| Compound | Method | Remark | Result |
|---|---|---|---|
| AgNbO3/LaScO3 heterojunction on a (001) NaSbO3 substrate | an ML model of a dielectric-dependent hybrid + spin-orbit coupling | this method failed a lab check | hole barrier from the first layer into the second 0.9 eV |
| In0.375Ga0.625As/Zn0.25Cd0.5Mg0.25Se on InAs0.25P0.75(001) | ML-HSE06 + spin-orbit coupling | this method failed a lab check | electron barrier from the first layer into the second 0.4 eV |